A fitted model's guesses for materials that may not exist

Calculations on SiNiAg2BiF11 (space group P2/m) with ML-r2SCAN yield an electronic permittivity of 2.58.

With ML-HSE06, we obtain for monoclinic Ca₂La₂Cu₂HgTe₆S₂ (space group C2/m, #12) an electronic permittivity of 8.9.

With ML-r2SCAN, we obtain for rhombohedral SrCaS₂ (space group R-3m, #166) an electronic permittivity by r2SCAN of 4.42.

With ML-HSE06, we obtain for orthorhombic BaLaAsS (space group Pna2₁, #33) an electronic permittivity of 7.26.

Calculations on monoclinic Li₃₁MnO₈SeCl₁₅ (space group Cm, #8) with ML-r2SCAN yield an electronic permittivity by r2SCAN of 2.75.

Calculations on tetragonal Ca₃Zr₃SiTe₃O₂₀ (space group P-42m, #111) with ML-r2SCAN yield an electronic permittivity of 3.70.

With ML-r²SCANh, we obtain for orthorhombic BiYO₃ (space group Pnma, #62) an electronic permittivity of 4.84.

Calculations on tetragonal BaAgSF (space group P4/nmm, #129) with ML-r2SCAN yield an electronic permittivity of 4.71.

Calculations on orthorhombic Sr₃MnCu₄O₈ (space group Pmmm, #47) with ML-HSE06 yield an electronic permittivity of 4.88.

With ML-HSE06, we obtain for monoclinic Ca₂AlRhSe₅ (space group P2₁, #4) an electronic permittivity of 7.40.

With ML-r2SCAN, we obtain for Y5Pt4AuSnSb4 (space group I-4) an electronic permittivity by r2SCAN of 18.4.

Calculations on monoclinic YSbSe₃ (space group P2₁/m, #11) with ML-r²SCAN and r²SCAN+rVV10 yield an electronic permittivity of 8.9.

Calculations on triclinic GdY₃W₄N₁₂ (space group P1, #1) with ML-HSE06 yield an electronic permittivity of 7.65.

With ML-r2SCAN, we obtain for tetragonal MgCd₄Se₅ (space group I-4, #82) an electronic permittivity by r2SCAN of 5.89.

With ML-r2SCAN, we obtain for orthorhombic Ag₂PoB₂Te₂S₄ (space group Pca2₁, #29) an electronic permittivity of 10.9.

Calculations on triclinic Cs₂LiCd₄In₃Se₁₀ (space group P-1, #2) with ML-r²SCAN and r²SCAN+rVV10 yield an electronic permittivity of 5.38.